These calculated values have been blurred a little, so none is exact

monoclinic HfO2, Al occupying one Hf site and a single Y atom replacing Hf on neighbouring sites; approximate HSE06; equilibrium binding energy at the conduction band's bottom 0.24 eV